According to ML-revTPSS, Cu$_{8}$Au$_{2}$Si [C2/m, #12] has a formation energy of -0.05 eV atom⁻¹.